Estimates for ideal, clean interfaces

GaN(11−20) covered by Cd(0001) was studied in ML-r2SCAN+rVV10 (remark: this method failed its lab check), where its interfacial work of separation equals 1 J/m2. zinc blende-type BN(110) covered by Na(110) was studied in ML-r2SCAN+rVV10 (remark: this method failed its lab check), where its interfacial work of separation equals 1.1 J/m2. Within ML-r2SCAN+rVV10, Bi2O3(010) covered by RuAl(110) (remark: this method failed a lab check: a work of adhesion's change between two substrates) is found to have an interfacial work of separation of 1.2 J/m2. Within ML-r2SCAN+rVV10, Fd-3m TiW(100) [bcc (100)] on Cmcm CaPtO3(001) (remark: this method failed a lab check: work of separation) is found to have an interfacial work of separation of 5 J/m2. I41/a CaWO4(112) on I-42d SiO2(110) was studied in ML-r2SCAN+rVV10, where its interfacial work of separation equals 1.8 J/m2. a film of Sr(0001) (P6_3/mmc) on Cr5B3(112) (I4/mcm) was studied in ML-r2SCAN+rVV10, where its interfacial work of separation equals 2.5 J/m2. Within ML-r2SCAN+rVV10, a film of NiS(10-11) (R3m) on TaB2(10-11) (P6/mmm) is found to have an interfacial work of separation of 2.1 J/m2. a film of Cu(100) (Fm-3m) on LaCu2(10-10) (P6/mmm) was studied in ML-r2SCAN+rVV10, where its interfacial work of separation equals 2.9 J/m2.